Crystal; Space group; Method; Conduction-band Fröhlich electron–phonon coupling constant
Bi2InSe4Cl; C2/m; ML-r2SCAN+rVV10 and r2SCAN; 1.0
Li₃Ca₆ReTc₂N₁₂; P1; ML-r2SCAN meta-GGA; 2.7
C₁₁H₉N₅O₈; Cc; ML-r2SCAN meta-GGA; 7
Ba₂Mg(BO₃)₂; R3̄m; ML-r2SCAN meta-GGA; 3.7
Mg₂Zn₃As₂O₂; I4/mmm; ML-r2SCAN meta-GGA; 0.8
MgP2N4; Cc; ML-r2SCAN meta-GGA; 1.5
Bi₂OSe₂; C2/m; ML-r2SCAN+rVV10 and r2SCAN; 1.0
Y₂HfTe₅; Pnma; ML-r2SCAN meta-GGA; 0.8